Estimated by a model fitted to DFT

When Ba2HfS4 (001) [I4/mmm] with a NiSi (011) [Pnma] overlayer is calculated with ML-estimated r2SCAN+rVV10 (remark: this method failed a lab check: work of separation), the work of separation (WoS) is 1.15 J m-2.
When P-4m2 CdZnTe2(001) [zincblende (100)] on Fm-3m LiF(100) is calculated with ML-estimated r2SCAN+rVV10, the work of separation (WoS) is 0.29 J m-2.
When Pd3P2S8 (0001) [P-3m1] with a SrF2 (111) [Fm-3m] overlayer is calculated with ML-estimated r2SCAN+rVV10, the work of separation (WoS) is 0.11 J m-2.
When MgMoN2 (0001) [P6_3/mmc] with an Au2O3 (010) [Fdd2] overlayer is calculated with ML-estimated r2SCAN+rVV10, the work of separation (WoS) is 4.13 J m-2.
When ZrAl3 (001) [I4/mmm] with a TaN (10-10) [P-6m2] overlayer is calculated with ML-estimated r2SCAN+rVV10, the work of separation (WoS) is 3.02 J m-2.
When P6/mmm LaCu2(0001) on I4/mmm Bi2O2Se(101) is calculated with ML-estimated r2SCAN+rVV10 (remark: this method failed a lab check: work of separation), the work of separation (WoS) is 2.2 J m-2.
When InP (110) [F-43m] with a RbLuO2 (0001) [R-3m] overlayer is calculated with ML-estimated r2SCAN+rVV10, the work of separation (WoS) is 0.35 J m-2.
We ran ML-estimated r2SCAN+rVV10 on Y4C5 (110) [Pbam] with a SiTe2 (0001) [P-3m1] overlayer and found that its work of separation (WoS) is 1.57 J m-2.
When Rb2Se (110) [Fm-3m] with a PbZrO3 (100) [Pbam] overlayer is calculated with ML-estimated r2SCAN+rVV10, the work of separation (WoS) is 0.8 J m-2.
We ran ML-estimated r2SCAN+rVV10 on Cu3Al (001) [Pmmn] with a TbMg (100) [Pm-3m] overlayer and found that its work of separation (WoS) is 2.72 J m-2.
We ran ML-estimated r2SCAN+rVV10 on Immm Rb2PtS2(011) on P63mc ZnS(10-10) [4H polytype] and found that its work of separation (WoS) is 0.62 J m-2.
When MnSb (10-11) [P6_3/mmc] with a Ti3B4 (001) [Immm] overlayer is calculated with ML-estimated r2SCAN+rVV10, the work of separation (WoS) is 2.71 J m-2.
We ran ML-estimated r2SCAN+rVV10 on Pm-3m VIr3(100) on P4/nmm LaCuOS(102) (remark: this method failed a lab check: work of separation) and found that its work of separation (WoS) is 2.69 J m-2.
We ran ML-estimated r2SCAN+rVV10 on TiAl (101) [P4/mmm] with a FePt (100) [P4/mmm] overlayer and found that its work of separation (WoS) is 4.45 J m-2.
We ran ML-estimated r2SCAN+rVV10 on Na2PtO2 (001) [Immm] with a GaF3 (10-14) [R-3c] overlayer and found that its work of separation (WoS) is 0.96 J m-2.
We ran ML-estimated r2SCAN+rVV10 on AlInP2 (001) [P-4m2] [zincblende (100)] with a Bi2Al4O9 (001) [Pbam] overlayer and found that its work of separation (WoS) is 0.95 J m-2.